These calculated values have been blurred a little, so none is exact.

Result for N in place of Ge or Si at the interface of Si0.5Ge0.5 on Si(111) (1.95×10¹⁴ per cm²) (remark: another sort of site lies lower; the alloy is an ordered stand-in), approximate HSE06 level, segregation energy (from the interior of Si): -0.20 eV.
Modelling C incorporated on the As sublattice at the In$_{0.25}$Ga$_{0.75}$As-on-GaAs(001) interface (1.56×10¹⁴/cm²) with approximate HSE06, one finds that the segregation energy (from the interior of GaAs) is about -0.1 eV.
Property: segregation energy (from the interior of Al0.25Ga0.75As); system: Al- or Ga-site Ge at the Al$_{0.25}$Ga$_{0.75}$As-on-GaAs(001) interface (1.56×10¹⁴/cm²); approximate HSE06 value: about -0.02 eV.
[approximate r²SCAN] The segregation energy (from the interior of Si) for substitutional C on Ge or Si sites at the Si$_{0.75}$Ge$_{0.25}$/Si(001) interface (0.42×10¹⁴/cm²) (remark: the alloy is an ordered stand-in) is about -0.09 eV.
Note on Al- or In-site Fe at the In$_{0.5}$Al$_{0.5}$As-on-InP(001) interface (1.43×10¹⁴/cm²): segregation energy (from the interior of In0.5Al0.5As) with approximate r²SCAN is -0.08 eV.
Note that the approximate r²SCAN segregation energy (from the interior of Si) for the Na interstitial at the interface between the Si layer and the underlying Si$_{0.75}$Ge$_{0.25}$(001) (1.66×10¹⁴/cm²) (remark: the alloy is an ordered stand-in) is -0.16 eV.
We consider Al- or Ga-site Be at the Al$_{0.25}$Ga$_{0.75}$As-on-GaAs(001) interface (0.78×10¹⁴/cm²), for which the approximate r²SCAN segregation energy (from the interior of Al0.25Ga0.75As) is -0.1 eV.
